Learned estimates of DFT results for materials that may not exist (not calculations):

amorphous Si37As13Se45S5; ML-r2SCAN with HSE06's shift (remark: a learned potential made the glass; this method failed a lab check); estimated Tauc band gap: 2.2 eV
ZnSiAsP (space group Cc), substitutional gallium on the zinc site; ML-HSE06 (remark: further charges may be stable); ε(+/0) − E<sub>v</sub>: 1.8 eV
Ba4Bi2O (space group P21/m), Ba migration by the vacancy mechanism, charge: 2, path: the easiest; ML-HSE06 on a learned potential's paths; diffusion energy barrier: 0.6 eV
amorphous Ge<sub>52</sub>Te<sub>28</sub>Se<sub>20</sub> (at.%); ML-HSE06 (remark: a learned potential made the glass); estimated electronic gap not counting tail states: 1.4 eV
Y<sub>4</sub>Si<sub>2</sub>O<sub>7</sub>S<sub>3</sub> (space group I4<sub>1</sub>/amd), substitutional nitrogen on the oxygen site; ML-r2SCAN with HSE06 band edges (remark: further charges may be stable); ε(+/0) − E<sub>v</sub>: 0.6 eV
Ru<sub>4</sub>Zn (space group R-3m), (11-20) slab; an ML model of the study of adsorption in HSE06 (starting from r2SCAN's structures); ΔE<sub>ads</sub>(NH<sub>3</sub>) at the HSE06 level: -1.0 eV
amorphous Ge<sub>x</sub>Zr<sub>1−x</sub>O<sub>2</sub> (x = 0.7) on top of GaN; ML-r2SCAN with hybrid band edges (remark: a learned potential made the glass; this method failed a lab check); conduction band discontinuity (Ge<sub>0.7</sub>Zr<sub>0.3</sub>O<sub>2</sub> minus GaN): 1.4 eV
InSe (space group Pnnm), (101) slab; ML-r2SCAN; valence band maximum below the vacuum level: 5.4 eV
Pm-3m ScAl3(110) on Fm-3m Li3Sb(111); ML-r2SCAN+rVV10 (remark: this method failed a lab check); interfacial work of separation: 1.2 J/m2
Be4TeS3 (space group Pmn21), (010) surface; ML-r2SCAN; surface energy per unit area: 0.5 J/m2
ScGe/Si(111) Schottky contact, with segregated B; ML-r2SCAN with HSE06 band edges (remark: this method failed a lab check); Schottky barrier to the conduction band: 0.4 eV
Ho<sub>2</sub>In<sub>3</sub>SiIr (space group Cmmm); ML-PBEsol; room-temperature resistivity: 36 uOhm cm
film of TaB(010) on Cu<sub>2</sub>HgSiTe<sub>4</sub>(110); ML-r2SCAN+rVV10 (remark: this method failed a lab check); interfacial work of separation: 2.9 J/m2
YAs<sub>3</sub>S<sub>6</sub> (space group P2<sub>1</sub>/m); ML-r2SCAN+rVV10; hole effective mass m<sub>p</sub>*: 1.2 m0
Ta<sub>6</sub>SrBa<sub>2</sub>O<sub>18</sub> (space group P4/mmm); ML-r2SCAN; ΔE<sub>f</sub>: -3.3 eV per atom
amorphous HfO<sub>2</sub>–TiO<sub>2</sub> (88 mol% HfO<sub>2</sub>, 12 mol% TiO<sub>2</sub>); ML-r2SCAN (remark: a learned potential made the glass); static relative permittivity ε<sub>r</sub>: 20
WU3O12 (space group P2); ML-r2SCAN; CBM effective mass: 27 m0
Mg4Cr3CuAg4F24 (space group C2/m); ML-HSE06; optical dielectric constant: 2.5
TaY<sub>4</sub>ZrGe<sub>4</sub> (space group P4/m), (100) slab; ML-r2SCAN; work function Φ: 3.4 eV
Os<sub>3</sub>Sn<sub>15</sub>O<sub>14</sub> (space group Cm); ML-HSE06; estimated energy gap: 2.0 eV
PdTa<sub>2</sub>Se<sub>4</sub>S<sub>2</sub> (space group C2/m); ML-HSE06; estimated energy gap: 0.0 eV
amorphous SiO2/HfO2 with an oxide layer of 50% Mg and 50% Bi; ML-r2SCAN (remark: a learned potential made the glass; this method failed a lab check; the HfO2 is largely crystalline); ΔV<sub>T</sub>: -0.57 V
monolayer SnSe2 on Co(0001); ML-r2SCAN+rVV10 with HSE06 band edges (remark: this method failed a lab check); Schottky barrier to the conduction band: 0.1 eV
MgLa/AlGaN<sub>2</sub>(10-10) Schottky contact; ML-r2SCAN; interfacial energy σ: -0.4 J/m2